Task: estimate the ML-r²SCAN+rVV10 with HSE06 band edges result for the Au(001)/quartz-structured GeO2(0001) interface.
Answer: n-type Schottky barrier height 0.61 eV

Q: What does ML-r2SCAN give for Ti4AlN3 MAX phase?
A: The electrical resistivity at 300 K is 45.1 micro-ohm cm.

Q: What does ML-r2SCAN give for CdZnAs4 [Pc] (temperature: 300)?
A: The direction-averaged phonon thermal conductivity of the isotopically pure crystal at room temperature from the Boltzmann transport equation with r2SCAN is 5.0 W m-1 K-1.

Q: What does ML-PBEsol give for Au25As2Se10 [P1]?
A: The estimated band gap is 0.00 eV.

Task: estimate the ML-r2SCAN result for Ti3InC [Pm-3m].
Answer: orientation-averaged linear expansion coefficient α(300 K) 6.5 ppm/K

Q: What does an ML model of a learned potential give for Si34.6Sr3.8O38.8N22.8 glass?
A: The mass density ρm is 2.81 g/cm³.

Task: estimate the ML-r2SCAN result for C and Cr on each other's sites in Cr2GaC [R-3m] (charge: 0).
Answer: E_f (close antisite pair) 6.03 eV

Q: What does ML-DD-RSH-CAM give for a Ge vacancy in SiGe35As3Ir29 [P21/c] (remark: further charges may be stable)?
A: The (-/0) acceptor level above the valence band is 0.27 eV.